At the ML-r2SCAN+rVV10 shifted to the HSE06 gap level, hexagonal Cs2O6S2 (P63mc) shows a direct absorption onset at α = 10 μm⁻¹ of 7.74 eV.
At the ML-r2SCAN shifted to the HSE06 gap level, Ca4Ti3Nb2O15 (R-3m) shows a direct absorption onset at α = 10 μm⁻¹ of 4.31 eV.
At the ML-r2SCAN shifted to the HSE06 gap level, orthorhombic ClHgLaO7S2 (P212121) shows a direct absorption onset at α = 10 μm⁻¹ of 5.69 eV.
According to ML-r2SCAN shifted to the HSE06 gap, Y(OH)3 (R-3) has a direct absorption onset at α = 10 μm⁻¹ of 7.32 eV.